| formula | functional | remark | ideal work of separation (W_sep) [J m⁻²] |
|---|---|---|---|
| TiN(001) in contact with LaOBr(001) | ML-r2SCAN+rVV10 | this method failed a lab check | 0.32 |
| Au(111) in contact with Ta2O5(110) | ML-r2SCAN+rVV10 | this method failed a lab check | 0.74 |
| Mo(110) on TaN-ended Ta2N(−12−11) (ε-Fe2N structure) | ML-r2SCAN+rVV10 | this method failed a lab check | 4.68 |
| Ni(001) on TiC(001) (rock salt structure) | ML-r2SCAN+rVV10 | this method failed a lab check | 3.61 |
| AgMg(110) on TaN-ended TaN(11−21) (ε-TaN structure) | ML-r2SCAN+rVV10 | this method failed a lab check | 2.03 |
| CoAl(110) in contact with B-terminated VB2(0001) | ML-r2SCAN+rVV10 | this method failed a lab check | 4.11 |
| Pb(001) in contact with Pd-terminated PdCoO2(0001) | ML-r2SCAN+rVV10 | this method failed a lab check | 3.19 |
| Cd(0001) in contact with LaAlO3(10−14) | ML-r2SCAN+rVV10 | this method failed a lab check | 0.63 |
| Pb(001) in contact with TiC(001) | ML-r2SCAN+rVV10 | this method failed a lab check | 1.03 |
| CoAl(110) on Ti-ended Ti5Si3(10−11) (Mn5Si3 structure) | ML-r2SCAN+rVV10 | this method failed a lab check | 3.53 |
| Sr(001) in contact with YSi(111) | ML-r2SCAN+rVV10 | this method failed a lab check | 1.15 |
| Re(0001) in contact with Ta-terminated Ta2B(001) | ML-r2SCAN+rVV10 | this method failed a lab check | 5.58 |
| Ir(001) on TaN-ended Ta2N(10−11) (ε-Fe2N structure) | ML-r2SCAN+rVV10 | this method failed a lab check | 4.43 |
| CuAu(101) on La2O3(0001) (A-type sesquioxide structure) | ML-r2SCAN+rVV10 | this method failed a lab check | 0.91 |
| K(110) on Sb2O3(100) (valentinite structure) | ML-r2SCAN+rVV10 | this method failed a lab check | 0.19 |
| CuAu(101) in contact with Mo2B(101) | ML-r2SCAN+rVV10 | this method failed a lab check | 3.46 |
| AgMg(110) in contact with MoSi-terminated Mo5Si3(110) | ML-r2SCAN+rVV10 | this method failed a lab check | 2.59 |
| TiN(001) in contact with SrO-terminated SrTiO3(001) | ML-r2SCAN+rVV10 | this method failed a lab check | 0.78 |
| Cr(110) in contact with Mg2SiO4(100) | ML-r2SCAN+rVV10 | this method failed a lab check | 1.17 |
| Tl(0001) on Re-ended ReB2(0001) (rhenium diboride structure) | ML-r2SCAN+rVV10 | this method failed a lab check | 2.05 |
| Cr(110) in contact with rutile-structured GeO2(100) | ML-r2SCAN+rVV10 | this method failed a lab check | 2.85 |
| Sn(100) in contact with TiAl-terminated Ti3AlC(111) | ML-r2SCAN+rVV10 | this method failed a lab check | 2.80 |
| Ni(111) on Ti-ended TiB2(0001) (aluminium diboride structure) | ML-r2SCAN+rVV10 | this method failed a lab check | 5.57 |
| Sn(100) in contact with HfN(110) | ML-r2SCAN+rVV10 | this method failed a lab check | 2.23 |
| Bi(0001) in contact with NbC(110) | ML-r2SCAN+rVV10 | this method failed a lab check | 1.53 |
| Sb(0001) in contact with Al-terminated V2AlC(0001) | ML-r2SCAN+rVV10 | this method failed a lab check | 0.87 |
| Li(110) in contact with OsB2(110) | ML-r2SCAN+rVV10 | this method failed a lab check | 2.85 |
| Pd(111) on ReB2(11−20) (rhenium diboride structure) | ML-r2SCAN+rVV10 | this method failed a lab check | 4.85 |
| Pt(111) on MoN(0001) (δ-MoN structure) | ML-r2SCAN+rVV10 | this method failed a lab check | 2.98 |
| Ba(110) in contact with B-terminated W2B(001) | ML-r2SCAN+rVV10 | this method failed a lab check | 2.14 |
| Bi(0001) in contact with Si-terminated Ti3SiC2(0001) | ML-r2SCAN+rVV10 | this method failed a lab check | 0.81 |
| Pt(111) on Li2O(111) (antifluorite structure) | ML-r2SCAN+rVV10 | this method failed a lab check | 0.84 |